* Sc2Ge2ZrN5 [I4/mmm], (112) facet: ML-DFT-r2SCAN WF 3.64 eV
* Pd(001) on ZnF2(110) (rutile structure): ML-r2SCAN+rVV10 with HSE06 band edges Schottky barrier height for electrons 1.85 eV
* ZrAs [Fm-3m]: ML-PBEsol+SOC resistivity ρ at 300 K 25.7 μΩ cm
* PdCrPaO6 [P-1], at 300 K: ML-DFT-r2SCAN phonon thermal conductivity of the isotopically pure crystal 11.0 W m-1 K-1
* Cs3ThV2Se6 [C2/c]: ML-DFT-r2SCAN effective mass of holes 6.6 m0
* film of I-4 Ni3P(110) on R-3m KLuS2(0001): ML-r2SCAN+rVV10 with HSE06 band edges (remark: this method failed a lab check) Schottky barrier height for electrons 2.99 eV
* GaAs0.625P0.125Sb0.25/Al0.6875Ga0.3125As0.5625P0.4375 heterojunction (substrate: GaAs(001)): ML-HSE06+SOC (remark: this method failed a lab check) valence band offset Ev(GaAs0.625P0.125Sb0.25) − Ev(Al0.6875Ga0.3125As0.5625P0.4375) 0.88 eV
* NiZn2O3 [Cc], neutral oxygen vacancy (VO), O-rich growth conditions: ML-DFT-r2SCAN energy of formation 3.80 eV
* R-3c LaAlO3(01-12)/F-43m ErNiSb(110) stack: ML-r2SCAN+rVV10 with HSE06 band edges (remark: 4f levels left out) valence band offset Ev(LaAlO3) − Ev(ErNiSb) -3.32 eV
* HfZrBPd [P4mm]: ML-DFT-r2SCAN bulk elastic modulus 161 GPa
* CaIn2Bi4 [P-6m2]: ML-r2SCAN+rVV10 predicted band gap Eg 0.00 eV
* BaNdMgCu4Si2 [I4/mcm]: ML-DFT-r2SCAN (remark: 4f levels left out) predicted band gap Eg 0.00 eV